Surrogate-model predictions

Task: estimate the ML-r2SCAN meta-GGA result for tungsten interstitial migration in rutile TiO2 (P42/mnm) (q=+3).
Answer: migration barrier 1.89 eV

Q: What does ML-estimated HSE06 hybrid DFT give for diffusion of carbon-site tantalum via carbon vacancies in 4H-SiC (P63mc) (q=+1)?
A: The migration barrier is 5.65 eV.

Task: estimate the surrogate HSE06 hybrid DFT result for Cl migration by the vacancy mechanism in Y3Al5O12 (Ia-3d) (garnet, on O's site, paired with a vacancy of O, charge +1).
Answer: migration barrier 3.48 eV

Q: What does ML-HSE06 hybrid DFT give for W migration by the interstitial mechanism in HfSiO4 (I41/amd) (zircon-type, charge +1)?
A: The migration barrier is 1.1 eV.

Q: What does ML-HSE06 hybrid DFT give for diffusion of oxygen-site carbon via oxygen vacancies in monoclinic ZrO2 (P21/c) (q=+2)?
A: The migration barrier is 2.26 eV.

Task: estimate the estimated r2SCAN meta-GGA result for Pt migration by the interstitial mechanism in CaF2 (Fm-3m) (fluorite-type, charge 0).
Answer: migration barrier 1.18 eV

Task: estimate the ML-predicted r2SCAN meta-GGA result for zinc interstitial migration in ordered zinc blende SiGe (F-43m) (q=+1).
Answer: migration barrier 0.47 eV

Q: What does surrogate r2SCAN meta-GGA give for Pd migration by the interstitial mechanism in BN (P63/mmc) (hexagonal, charge +2)?
A: The migration barrier is 0.55 eV.

Task: estimate the ML-predicted r2SCAN meta-GGA result for manganese interstitial migration in indium phosphide (InP) (q=+1).
Answer: migration barrier 0.91 eV

Task: estimate the estimated HSE06 hybrid DFT result for fluorine interstitial migration in gallium antimonide (GaSb) (q=-1).
Answer: migration barrier 0.92 eV

Q: What does ML-predicted HSE06 hybrid DFT give for titanium interstitial migration in Si (q=+2)?
A: The migration barrier is 1.57 eV.

Q: What does surrogate r2SCAN meta-GGA give for Cu migration by the interstitial mechanism in ZnSe (F-43m) (zinc-blende, charge +2)?
A: The migration barrier is 0.43 eV.

Q: What does surrogate r2SCAN meta-GGA give for diffusion of oxygen-site phosphorus via oxygen vacancies in corundum Al2O3 (R-3c) (q=-1)?
A: The migration barrier is 4.89 eV.

Task: estimate the ML-estimated HSE06 hybrid DFT result for diffusion of oxygen-site phosphorus via oxygen vacancies in wurtzite BeO (P63mc) (q=+3).
Answer: migration barrier 3.2 eV

Task: estimate the surrogate r2SCAN meta-GGA result for indium interstitial migration in cuprite Cu2O (Pn-3m) (q=+1).
Answer: migration barrier 0.42 eV

Q: What does estimated r2SCAN meta-GGA give for diffusion of arsenic-site fluorine via arsenic vacancies in ordered zinc blende InGaAs2 (P-4m2) (q=-1)?
A: The migration barrier is 2.37 eV.

Task: estimate the surrogate r2SCAN meta-GGA result for arsenic interstitial migration in bulk 2H-WSe2 (P63/mmc) (q=-1).
Answer: migration barrier 1.12 eV

Task: estimate the estimated r2SCAN meta-GGA result for antimony interstitial migration in tetragonal SnO (P4/nmm) (q=+5).
Answer: migration barrier 1.57 eV

Q: What does surrogate r2SCAN meta-GGA give for iodine interstitial migration in gallium arsenide (GaAs) (q=-1)?
A: The migration barrier is 0.94 eV.

Q: What does ML-predicted r2SCAN meta-GGA give for diffusion of oxygen-site sulfur via oxygen vacancies in rutile GeO2 (P42/mnm) (q=0)?
A: The migration barrier is 4.24 eV.

Q: What does ML-r2SCAN meta-GGA give for diffusion of oxygen-site silicon via oxygen vacancies in hexagonal La2O3 (P-3m1) (q=+2)?
A: The migration barrier is 1.63 eV.

Q: What does surrogate r2SCAN meta-GGA give for As migration by the interstitial mechanism in SnO2 (P42/mnm) (rutile, charge +1)?
A: The migration barrier is 0.75 eV.

Q: What does ML-r2SCAN meta-GGA give for tantalum interstitial migration in ordered crystalline InGaZnO4 (P2/m) (q=+3)?
A: The migration barrier is 1.15 eV.

Task: estimate the ML-estimated HSE06 hybrid DFT result for tantalum interstitial migration in gallium phosphide (GaP) (q=0).
Answer: migration barrier 1.67 eV